Machine-learning estimates, not calculations

| crystal | space group | system | method | result |
|---|---|---|---|---|
| LaAlO3 | - | mobile interstitial Co [+1], rhombohedral | ML-predicted r2SCAN | migration barrier 2.16 eV |
| GaN | P63mc | Zn in interstitial configuration carrying total charge 0, wurtzite | ML-estimated HSE06 | migration barrier 0.87 eV |
| SiC | F-43m | Au_Si bound to a nearest-neighbour Si vacancy in charge state -1, 3C | surrogate HSE06 | migration barrier 5.11 eV |
| monoclinic HfO2 | - | C_O-V_O pair with charge +2 | surrogate r2SCAN | migration energy 2.39 eV |
| Al2O3 | C2/m | I hopping via vacancies, θ-phase, on O's site, paired with a vacancy of O, charge +1 | surrogate HSE06 | long-range migration barrier 4.4 eV |
| quartz-type GeO2 | - | B interstitial, q = +1 | estimated r2SCAN | kinetic barrier to long-range diffusion 1.48 eV |
| Hf0.5Zr0.5O2 in hafnia's polar orthorhombic form, with Hf and Zr in alternate (001) planes | - | -1 state of mobile interstitial I | estimated HSE06 | activation energy for migration 1.12 eV |
| bcc Mo | - | I_Mo bound to a nearest-neighbour Mo vacancy | estimated r2SCAN | migration barrier 1.64 eV |
| ZrSiO4 | I41/amd | diffusing Ti interstitials in the +1 charge state, zircon-type | ML-estimated HSE06 | migration enthalpy 0.58 eV |